Estimates for ideal, clean interfaces

Formula	Method	Remark	W_sep [J/m^2]
In(101) on KTaO3(110) (cubic perovskite structure)	ML-estimated r²SCAN+rVV10	this method failed a lab check: a work of adhesion's change between two substrates	0.62
YPtSb(110) on BeS(110)	ML-estimated r²SCAN+rVV10	-	0.87
Ta(111) on PtO₂(010)	ML-estimated r²SCAN+rVV10	this method failed a lab check: work of separation	6.5
HfMo₂(110) on LaGaO₃(100)	ML-estimated r²SCAN+rVV10	this method failed a lab check: work of separation	3.14
Mo₅Si₃(110) on RbLaSe₂(10-14)	ML-estimated r²SCAN+rVV10	this method failed a lab check: work of separation	1.05
ThN(100) on CsCl(100)	ML-estimated r²SCAN+rVV10	this method failed a lab check: work of separation	0.52
C2/m Pt3Si(10-1) on I-42d AgAlTe2(101)	ML-estimated r²SCAN+rVV10	this method failed a lab check: work of separation	1.39
PrN(100) on LaAsTe(001)	ML-estimated r²SCAN+rVV10	-	0.81
Cu(100) on BaAg₂(011)	ML-estimated r²SCAN+rVV10	-	1.88
TiRu(111) on ScB₁₂(100)	ML-estimated r²SCAN+rVV10	-	4.75
CaZrO₃(010) on RbAu(110)	ML-estimated r²SCAN+rVV10	-	0.61
NdGa₂(10-11) on SrSn₂As₂(0001)	ML-estimated r²SCAN+rVV10	-	1.03
CuAl(11-2) on ZrS₃(001)	ML-estimated r²SCAN+rVV10	this method failed a lab check: work of separation	1.02
TaNi₂(110) on Ag₅SbS₄(010)	ML-estimated r²SCAN+rVV10	this method failed a lab check: work of separation	2.48
Ti₂O₃(01-12) on hexagonal GaN(11-20)	ML-estimated r²SCAN+rVV10	this method failed a lab check: work of separation	2.63
Re(10-11) on SrAg₅(0001)	ML-estimated r²SCAN+rVV10	-	3.06
WS₂(0001) on Rb₂PtS₂(011)	ML-estimated r²SCAN+rVV10	-	0.33
Re(0001) on NaF(100)	ML-estimated r²SCAN+rVV10	this method failed a lab check: work of separation	0.46
MgBe₂N₂(0001) on rhombohedral Ga₂O₃(0001)	ML-estimated r²SCAN+rVV10	-	2.53
NbB₂(11-20) on hexagonal GaN(0001)A	ML-estimated r²SCAN+rVV10	this method failed a lab check: work of separation	3.41
CsCuO(100) on Sr₃SiO(010)	ML-estimated r²SCAN+rVV10	-	0.79
YScO₃(100) on CdF₂(110)	ML-estimated r²SCAN+rVV10	-	1.69
Pm-3m MgPd(100) on Pmn21 TaIrTe4(001)	ML-estimated r²SCAN+rVV10	-	1.34
perovskite CaSnO₃(001) on LiBr(110)	ML-estimated r²SCAN+rVV10	-	1.13
MoN(10-11) on Mo(111)	ML-estimated r²SCAN+rVV10	-	3.91
SrMg₂N₂(0001) on RuAs₂(001)	ML-estimated r²SCAN+rVV10	-	1.5
Bi₂Te₂S(0001) on FeSe₂(010)	ML-estimated r²SCAN+rVV10	-	0.33
ThNi₂(0001) on Ti₂N(110)	ML-estimated r²SCAN+rVV10	-	4.91
NbPd₃(112) on Sr₄As₂O(101)	ML-estimated r²SCAN+rVV10	this method failed a lab check: work of separation	1.66
Rh(100) on In(001)	ML-estimated r²SCAN+rVV10	-	3.33
TbTe(100) on RuAl(110)	ML-estimated r²SCAN+rVV10	-	2.12
Fm-3m La(100) on Pm-3m NdCd(110)	ML-estimated r²SCAN+rVV10	-	1.82